Surrogate-model predictions for materials that may not exist (not first-principles results):

Formula, Space group, Functional, Result
Ta2ZnFe, Cm, ML-r2SCAN, ratio of bulk to shear moduli (K/G) 2.6
Sb4Te3Se3, R3m, ML-r2SCAN+rVV10 and r2SCAN, IR intensity summed over all modes 8238 km/mol
Ca3Mg2Ag3, P6_3/mcm, ML-r2SCAN, root mean square (RMS) electron velocity on the Fermi surface 5.3 ×10⁵ m/s
CsRb2ZnCl5, P4/n, ML-r2SCAN + spin-orbit coupling, spin-splitting energy ΔE (CB) 0 meV